Machine-learning estimates, not calculations

wurtzite GaN (P63mc), Ga-site Li adjacent to a Ga-on-N antisite
functional: ML-HSE06
binding energy (positive if they attract) (between neutral defects): 5.05 eV

monoclinic HfO2 (P21/c), Cd on Hf's site next to In on Hf's site
functional: surrogate HSE06
remark: shallow levels aren't counted
transition level above valence band (+1/0): 0.29 eV

monoclinic ZrO2 (P21/c), Cr interstitial adjacent to O-site N
functional: estimated HSE06
binding energy (positive if they attract) (N_O(-1) + Cr_i(+2) → N_O–Cr_i(+1)): 1.12 eV

4H-SiC, F interstitial adjacent to Si-site Al
functional: surrogate HSE06
binding energy (positive if they attract) (between neutral defects): 2.75 eV